Machine-learning estimates, not calculations

ML-estimated HSE06 gives substitutional Sr on the Hf site as a nearest neighbour of Fe substituting for Hf in o-HfO2 (Pca21) a charge-conserving binding energy for Fe_Hf(0) + Sr_Hf(-2) → Fe_Hf–Sr_Hf(-2) of 0.46 eV.